Values estimated by a neural network for possibly hypothetical materials (not calculations):

Calculations on orthorhombic HBrO3(100) surface (No. 19) with ML-r²SCAN+rVV10 yield a surface energy of 0.25 J/m2.